{"formula": "AlN(0001) covered by Hf3Si2", "xc": "ML-r²SCAN", "interface energy E_int [J m-2]": 2.16}
{"formula": "diamond(110) covered by YRh", "xc": "ML-r²SCAN", "interface energy E_int [J m-2]": 3.62}
{"formula": "Os on BeTe(110)", "xc": "ML-r²SCAN", "interface energy E_int [J m-2]": 2.32}
{"formula": "InP(100) covered by MoP", "xc": "ML-r²SCAN", "interface energy E_int [J m-2]": 1.25}
{"formula": "Ge(111) covered by ZrCu5", "xc": "ML-r²SCAN", "interface energy E_int [J m-2]": 0.36}
{"formula": "ZnO(10-10) covered by YSb", "xc": "ML-r²SCAN", "interface energy E_int [J m-2]": -1.89}
{"formula": "YSn3 on ZnSe(001)", "xc": "ML-r²SCAN", "interface energy E_int [J m-2]": -0.49}
{"formula": "ZnS(001) covered by Mg2Cu", "xc": "ML-r²SCAN", "interface energy E_int [J m-2]": -0.51}
{"formula": "InGaP2(001) covered by Sc3CoC4", "xc": "ML-r²SCAN", "interface energy E_int [J m-2]": -0.47}
{"formula": "BP(001) covered by NbPtSi", "xc": "ML-r²SCAN", "interface energy E_int [J m-2]": 1.58}
{"formula": "ScAu on Ge(001)", "xc": "ML-r²SCAN", "interface energy E_int [J m-2]": 0.16}
{"formula": "InAs(110) covered by Ti2N", "xc": "ML-r²SCAN", "interface energy E_int [J m-2]": 0.87}
{"formula": "GaN(0001) covered by Ta2Se", "xc": "ML-r²SCAN", "interface energy E_int [J m-2]": 0.62}
{"formula": "CdS(0001) covered by Hf2Pd", "xc": "ML-r²SCAN", "interface energy E_int [J m-2]": -0.64}
{"formula": "Cu3Se2 on Ga2AsP(110)", "xc": "ML-r²SCAN", "interface energy E_int [J m-2]": 0.46}
{"formula": "Er3Si5 on O-terminated diamond(001)", "xc": "ML-r²SCAN", "interface energy E_int [J m-2]": -3.76}